Estimates, from a fitted model

Columns: ML-estimated band gap [eV]; ML-estimated coefficient of linear thermal expansion [10⁻⁶ K⁻¹]; ML-estimated Debye temperature [K]; ML-estimated highest phonon frequency [meV]
Cs<sub>4</sub>FeS<sub>2</sub>Br<sub>12</sub>Cl<sub>2</sub>, 1.99 34.3 113 44
vacancy-ordered double perovskite Rb2RuCl6, 1.71 35.8 155 43
Fe<sub>0.06</sub>W<sub>0.94</sub>Se<sub>2</sub>, 1.48 8.3 228 39
Mg2BaAs2, 1.55 13.3 318 34
RbLa2Cl7, 6.78 26.2 219 29
SrHf<sub>0.53</sub>Ti<sub>0.47</sub>O<sub>3</sub>, 3.50 8.5 487 100
Sr<sub>2</sub>V<sub>2</sub>Se<sub>2.85</sub>S<sub>0.15</sub>O<sub>15</sub>, 2.93 13.9 337 130
Cs<sub>0.05</sub>Li<sub>0.95</sub>ZnP, 2.05 16.6 465 49